# Estimates from a network trained on simulations for real and hypothetical materials

Sr3CoO5 (space group I4/mcm, No. 140) | ML-r²SCAN+U and HSE06 | position of the strongest infrared absorption band 644 cm-1
SnSi3O8 (space group Pmmm) | ML-r²SCAN | position of the strongest infrared absorption band 668 cm-1
SnBi2S4 (space group R-3m) | ML-r²SCAN+rVV10 and r²SCAN | position of the strongest infrared absorption band 71 cm-1
CoSn2O4 (space group P2) | ML-r²SCAN | position of the strongest infrared absorption band 425 cm-1
WCrO6 (space group Amm2, No. 38) | ML-r²SCAN | position of the strongest infrared absorption band 604 cm-1
BaZrBr6 (space group P21/c, No. 14) | ML-r²SCAN | position of the strongest infrared absorption band 207 cm-1
InWO4F (space group C2/m, No. 12) | ML-r²SCAN | position of the strongest infrared absorption band 878 cm-1
AlS (aluminum monosulfide) (space group P63/mmc, No. 194) | ML-r²SCAN+rVV10 and r²SCAN | position of the strongest infrared absorption band 367 cm-1
Ac6Pu2Pb4O21 (space group Fd-3m, No. 227) | ML-r²SCAN+U and HSE06 | position of the strongest infrared absorption band 315 cm-1
MnAlInO5 (space group Pnnm, No. 58) | ML-r²SCAN+U and HSE06 | position of the strongest infrared absorption band 570 cm-1
Cu2SnBr8 (space group C2/m, No. 12) | ML-r²SCAN and HSE06 | position of the strongest infrared absorption band 202 cm-1
Bi2CrO6 (space group Pbcn, No. 60) | ML-r²SCAN+U and HSE06 | position of the strongest infrared absorption band 566 cm-1
LiCa2C3H (space group P4/mbm, No. 127) | ML-r²SCAN | position of the strongest infrared absorption band 1336 cm-1
Cs2CoS2 (space group Ibam) | ML-r²SCAN+rVV10 and HSE06 | position of the strongest infrared absorption band 264 cm-1
K3LiZr3S8 (space group R-3m) | ML-r²SCAN and PBEsol+U | position of the strongest infrared absorption band 165 cm-1
Na9Sr2V2PO14 (space group Cmcm, No. 63) | ML-r²SCAN | position of the strongest infrared absorption band 863 cm-1
ZnFe2At6 (space group P42/mnm) | ML-r²SCAN+U and HSE06 | position of the strongest infrared absorption band 134 cm-1
Y6AlZn2CrSe7S7 (space group P-1) | ML-r²SCAN | position of the strongest infrared absorption band 258 cm-1
K12CoRu3O16 (space group Fmm2) | ML-r²SCAN+U and HSE06 | position of the strongest infrared absorption band 719 cm-1
Ba2CrOF5 (space group Cmcm) | ML-r²SCAN+U and HSE06 | position of the strongest infrared absorption band 464 cm-1
Zn3Al2O6 (space group R3, No. 146) | ML-r²SCAN+rVV10 and r²SCAN | position of the strongest infrared absorption band 672 cm-1
GaFe2Sn3F15 (space group P21/c, No. 14) | ML-r²SCAN+U and HSE06 | position of the strongest infrared absorption band 453 cm-1
KRb3Ti8As12O48 (space group R-3m, No. 166) | ML-r²SCAN | position of the strongest infrared absorption band 740 cm-1